Estimates for ideal, clean interfaces

trirutile Bi2MgO6 (100) on top of PbFCl-type BaHCl (001) by estimated r²SCAN+rVV10 => work of separation W_sep 0.56 J/m²
orthorhombic Hf3AlN (001) on top of rhombohedral MoS2 (0001) by estimated r²SCAN+rVV10 (remark: this method failed a lab check: work of separation) => work of separation W_sep 1.73 J/m²